Estimates, from a fitted model

Columns: ML-estimated electron affinity [electron volts]; ML-estimated Debye temperature [kelvins]
Co0.02Ni0.995Se2 is 4.26, 299
Al2Te2.7Se0.3 is 3.38, 202
I2O7 (C2/c) is 6.20, 271
Eu0.5Rh0.5O1.96 is 5.09, 397
tellurium monoxide is 4.29, 221
Mg1.64Sn0.36N2 is 2.11, 654
Ba3CeIO4 is 1.87, 232
AgICl4 is 4.66, 128
YN2 is 2.68, 512
K2ZnS3F22 is 2.79, 203
CuAg3Bi6I21Br2 is 4.11, 108
Cs2Se is 0.47, 114
Cs3Ca9AsP6 is 1.12, 248
Pr3Cd12P11 is 3.71, 258
BaTe4SnAg2 is 4.24, 142
Zn0.82Sn1.18N2 (P63mc) is 4.54, 434